Estimates, from a fitted model

Columns: ML-estimated mean atomic volume [Å^3]; ML-estimated Vickers hardness [GPa]; ML-estimated enthalpy of formation from the elements [eV/atom]
CrCuAs2: 15.8, 3.9, -0.20
RbNa3Al2F10: 13.1, 2.0, -3.5
Ca3MgIrO6: 11.9, 9, -2.6
LaBi2BrO4: 18.2, 2.9, -2.1
BaEu2S3: 28, 2.2, -2.5
TaCo6Si6: 11.8, 14, -0.51
triclinic CdH8Pb2C4Br2Cl4 (space group P-1): 17.6, 1.0, -0.38
LiAsH2OF6: 11.2, 1.3, -2.1
monoclinic Nd2P2H2Te4O17 (space group C2/c): 13.6, 4.3, -2.1
CuH2C3NO: 11.1, 2.6, -0.10
tetragonal CaEu2IrO5 (space group P4/mbm): 13.2, 8, -2.7
O4H4BrF: 11.1, 0.9, -0.48
In6Ba8OF32: 15.3, 2.0, -3.5
BaH8Cl2O4: 12.1, 0.64, -1.4
tetragonal PrTeSbO (space group P4/nmm): 25, 3.0, -2.0
Nd3Ni29Si4B10: 10.9, 11, -0.45
BaAg2Se2: 26, 0.8, -1.0
Ho3CoGe2 (space group Pnma): 21, 5.9, -0.8
HS2NBr2O4: 17.5, 1.0, -0.58
Cs8ZnAsCl3O4: 32, 1.3, -1.7
La2GaFeO6: 12.1, 9, -2.9
NdSiAg6H8O2F3: 12.3, 2.3, -1.0
EuVS4: 22, 2.3, -1.4
Li3Si2: 15.8, 4.0, -0.24
CaBi2C2: 22, 3.1, 0.10
GaH6BrO4: 11.2, 1.1, -1.2
Ni3VH4O8: 8.8, 5.6, -1.5
RbZrNO3F4: 15.2, 1.2, -2.4
La2SmClO4: 17.9, 3.9, -3.7
NaHoC2F8: 13.8, 1.7, -2.8
K3ZrCl2SO5F5: 18.1, 1.2, -2.3
NaBa4Ga2B8Br3O18: 14.2, 4.8, -2.7